Estimated by a model fitted to DFT

- face-centered cubic Pd(100)/cubic YNiBi(110) interface: ML-r²SCAN+rVV10 (remark: this method failed a lab check: work of separation) work of separation 3.21 J/m²
- tetragonal Pt2Si(100)/cubic perovskite RbGeI3(100) interface: ML-r²SCAN+rVV10 (remark: this method failed a lab check: work of separation) work of separation 0.78 J/m²
- TiSi2(001) [Fddd]/orthorhombic FeAl3Si2(110) interface: ML-r²SCAN+rVV10 work of separation 2.84 J/m²
- orthorhombic Ru5Si3(010)/half-Heusler YNiSb(110) interface: ML-r²SCAN+rVV10 (remark: this method failed a lab check: work of separation) work of separation 2.89 J/m²
- Bi(0001) on Ti-ended Ti2AlC(0001) (211 MAX structure): ML-r²SCAN+rVV10 (remark: this method has passed no lab check, and failed one on pairs that react) work of separation 2.24 J/m²
- cubic ScAl3(100)/cubic BaTe(100) interface: ML-r²SCAN+rVV10 (remark: this method failed a lab check: work of separation) work of separation 0.53 J/m²
- cubic Laves phase MgCu2(110)/rhombohedral AlF3(01-12) interface: ML-r²SCAN+rVV10 (remark: this method failed a lab check: work of separation) work of separation 0.61 J/m²
- D0a Cu3Al(001)/tetragonal MoO2(100) interface: ML-r²SCAN+rVV10 work of separation 1.39 J/m²
- P4/mmm MnPd(101) on I4mm BaSrTi2O6(110) [perovskite (100)]: ML-r²SCAN+rVV10 (remark: this method failed a lab check: work of separation) work of separation 1.61 J/m²
- tetragonal Zr2Ni(211)/bcc Cs(110) interface: ML-r²SCAN+rVV10 work of separation 0.74 J/m²
- cubic Laves phase NdPt2(100)/cubic HfC(100) interface: ML-r²SCAN+rVV10 work of separation 2.48 J/m²
- Pm-3m SrMg(100) on Fm-3m Cu(100): ML-r²SCAN+rVV10 work of separation 2.05 J/m²
- palmierite-type Ba3V2O8(0001)/orthorhombic BiNbO4(010) interface: ML-r²SCAN+rVV10 work of separation 0.76 J/m²
- orthorhombic ZrGe2(001)/orthorhombic BiNbO4(010) interface: ML-r²SCAN+rVV10 (remark: this method failed a lab check: work of separation) work of separation 0.67 J/m²
- tetragonal PaAs2(001)/tetragonal LaCuOSe(102) interface: ML-r²SCAN+rVV10 (remark: this method failed a lab check: work of separation) work of separation 1.41 J/m²
- monoclinic Pt3Si(11-1)/hexagonal NiSb(10-10) interface: ML-r²SCAN+rVV10 work of separation 2.36 J/m²